- AlPS4 in P-42c, tetragonal, Cl-on-S substitution (ClS): ML-DFT-HSE06 (remark: further charges may be stable) transition level ε(0/1+) measured from the VBM 1.23 eV
- amorphous Zn82Fe11La7 oxide: ML-DFT-r2SCAN (remark: a learned potential made the glass) total dielectric constant (electronic + ionic) 14.0
- Ta9Nb4Pt7Rh2 in P3m1: ML-DFT-r2SCAN Drude plasma energy ħΩ_p 2.83 eV
- InGa2AlO6 in C2/c: ML-DFT-r2SCAN (remark: without LO-TO splitting) highest Γ-point phonon frequency 787 cm-1
- YHg(110) in Pm-3m, cubic: an ML model of the study of adsorption in HSE06 (starting from r²SCAN+rVV10's structures) CO adsorption energy (HSE06) -1.40 eV
- PtSb (10-10)/GaSe (0001) [P63/mmc] interface, coincidence cell 2: ML-r²SCAN+rVV10 with HSE06 band edges (remark: this method failed a lab check) electron barrier height 0.91 eV
- LuScSi2O7 in Cmme: ML-DFT-HSE06 (remark: without LO-TO splitting) highest Γ-point phonon frequency 1103 cm-1
- melt-quenched amorphous Ti0.91Hf0.09O2: ML-r²SCAN with HSE06's shift (remark: a learned potential made the glass; this method failed a lab check) estimated Tauc gap 4.02 eV